Estimated by a model fitted to DFT

* diamond-cubic Ge [Fd-3m], Br on Ge's site next to interstitial Cu: estimated HSE06 binding energy of the complex ((Br_Ge–Cu_i)^0 formed from Br_Ge^0 + Cu_i^+ + e⁻, positive means attraction) 0.69 eV
* theta-Al2O3, defect pair of substitutional Mn on the Al site and substitutional Si on the O site: surrogate HSE06 binding energy of the complex ((Mn_Al–Si_O)^2+ formed from Mn_Al^0 + Si_O^2+, positive means attraction) 2.04 eV
* wurtzite GaN [P63mc], Be on Ga's site next to Y on Ga's site: surrogate HSE06 binding energy of the complex (neutral defects, positive means attraction) 0.36 eV
* baddeleyite (ZrO2), defect pair of substitutional C on the Zr site and interstitial O: estimated HSE06 binding energy of the complex ((C_Zr–O_i)^2- formed from C_Zr^0 + O_i^2-, positive means attraction) 1.23 eV
* polar orthorhombic HfO2 [Pca2_1], defect pair of substitutional Ag on the Hf site and Ni at an interstitial site: estimated HSE06 binding energy of the complex ((Ag_Hf–Ni_i)^0 formed from Ag_Hf^2- + Ni_i^2+, positive means attraction) 2.1 eV
* wurtzite AlN [P63mc], C on N's site next to W on Al's site: ML-HSE06 binding energy of the complex ((C_N–W_Al)^- formed from C_N^- + W_Al^0, positive means attraction) 0.58 eV
* cassiterite (SnO2), defect pair of substitutional Al on the Sn site and substitutional La on the Sn site: surrogate HSE06 binding energy of the complex ((Al_Sn–La_Sn)^2- formed from Al_Sn^- + La_Sn^-, positive means attraction) -0.18 eV
* zinc-blende GaAs [F-43m], defect pair of substitutional Cu on the Ga site and substitutional Na on the Ga site: ML-estimated HSE06 binding energy of the complex ((Cu_Ga–Na_Ga)^- formed from Cu_Ga^0 + Na_Ga^-, positive means attraction) 0.43 eV
* 2H-WSe2, defect pair of substitutional Be on the W site and substitutional N on the Se site: ML-estimated HSE06 binding energy of the complex (Fermi level at the conduction band minimum, positive means attraction) -1.29 eV
* rhombohedral LaAlO3, defect pair of substitutional Sr on the Al site and substitutional Ta on the Al site: ML-estimated HSE06 binding energy of the complex (Fermi level at the conduction band minimum, positive means attraction) 0.16 eV
* cubic Sc2O3, defect pair of substitutional Na on the Sc site and Mn at an interstitial site: surrogate HSE06 binding energy of the complex ((Na_Sc–Mn_i)^2+ formed from Na_Sc^- + Mn_i^3+, positive means attraction) 2.77 eV
* low quartz (SiO2), defect pair of substitutional Be on the Si site and substitutional S on the O site: ML-predicted HSE06 binding energy of the complex ((Be_Si–S_O)^2- formed from Be_Si^2- + S_O^0, positive means attraction) 0.7 eV
* C [Fd-3m], B on C's site next to interstitial Ni: ML-predicted HSE06 binding energy of the complex (neutral defects, positive means attraction) 3.84 eV
* 4H-SiC, defect pair of substitutional Cr on the C site and substitutional S on the C site: estimated HSE06 binding energy of the complex ((Cr_C–S_C)^- formed from Cr_C^- + S_C^0, positive means attraction) 0.58 eV
* cubic BAs [F-43m], Sc on B's site next to interstitial As: surrogate HSE06 binding energy of the complex (neutral defects, positive means attraction) 0.43 eV
* beta-Ga2O3 [C2/m], interstitial Ga next to interstitial N: estimated HSE06 binding energy of the complex ((Ga_i–N_i)^0 formed from Ga_i^+ + N_i^-, positive means attraction) 1.45 eV